| formula | space group | theory | least unscreened plasma energy over polarisations [eV] |
|---|---|---|---|
| Mg2WZn6 | P6/mmm, no. 191 | ML-DFT-r2SCAN | 4.08 |